ML-HSE gives antisite Te on the Cd sublattice (TeCd) in ordered CdTe0.25Se0.75 [P-43m] (remark: further charges may be stable) a transition level above valence band (+1/0) of 0.61 eV. ML-HSE predicts that a S vacancy (VS) in ScInS2 [C2/c] (remark: further charges may be stable) has a transition level above valence band (+1/0) of 0.54 eV. ML-HSE predicts that an interstitial H atom (H_i) in SrTiN2 [P4/nmm] (remark: further charges may be stable) has a transition level above valence band (+1/0) of 1.96 eV. ML-HSE gives an O vacancy (Vac_O) in GaVO4 [I4_1/amd] (remark: further charges may be stable) a transition level above valence band (+1/0) of 3.61 eV. ML-HSE gives Sb-site Te (TeSb) in BaSbO2Cl [Cmcm] (remark: further charges may be stable) a transition level above valence band (+1/0) of 2.76 eV. ML-r2SCAN+rVV10 with HSE06 band edges predicts that a Te interstitial (Te_i) in ZnBeTe2 [I-42d] (remark: further charges may be stable) has a transition level above valence band (+1/0) of 0.39 eV. ML-HSE predicts that an O interstitial (O_i) in CsMgVO4 [Pnma] (remark: further charges may be stable) has a transition level above valence band (+1/0) of 1.14 eV. ML-r2SCAN+rVV10 with HSE06 band edges predicts that O-site F (FO) in TaOI2 [C2/m] (remark: further charges may be stable) has a transition level above valence band (+1/0) of 1.49 eV. ML-r2SCAN with HSE06 band edges predicts that Sc-site Ni (NiSc) in ScF3 [Pm-3m] (remark: further charges may be stable) has a transition level above valence band (+1/0) of 2.13 eV. ML-HSE predicts that an interstitial H atom (H_i) in CaHfV2Se8 [P222] (remark: further charges may be stable) has a transition level above valence band (+1/0) of 0.56 eV. ML-r2SCAN with HSE06 band edges gives Mg on Ta's site in MgTa2O6 [Pmn21] (remark: further charges may be stable) a transition level above valence band (+1/0) of 0.96 eV. ML-HSE gives Ba on Cs's site in CsPH2Cl8 [P-1] (remark: further charges may be stable) a transition level above valence band (+1/0) of 2.96 eV. ML-HSE predicts that a Se interstitial (Se_i) in Zn3S2Se [Cc] (remark: further charges may be stable) has a transition level above valence band (+1/0) of 0.64 eV. ML-r2SCAN with HSE06 band edges gives Ga-site Fe (FeGa) in ordered Ga0.25Al0.75N [Pmn2_1] (remark: further charges may be stable) a transition level above valence band (+1/0) of 0.70 eV. ML-r2SCAN with HSE06 band edges predicts that Ca-site La (LaCa) in langasite-type Ca3Al3NbSi2O14 (remark: further charges may be stable) has a transition level above valence band (+1/0) of 4.40 eV. ML-r2SCAN+rVV10 with HSE06 band edges predicts that Sb on Si's site in SrSi(BO3)2 [R-3] (remark: further charges may be stable) has a transition level above valence band (+1/0) of 4.48 eV.